Estimated by a model fitted to DFT

Crystal; Symmetry; Case; Method; Remark; Result
4H-SiC; -; vacant Si site with P substituting for C as its nearest neighbour; ML-HSE06; -; charge-conserving binding energy for P_C(+1) + v_Si(-1) → P_C–v_Si(0) 2.44 eV
monoclinic HfO2; P21/c; single Zr atom replacing Hf and Nb on the Hf sublattice side by side; surrogate HSE06; shallow levels aren't counted; transition level above valence band (0/-1) 4.5 eV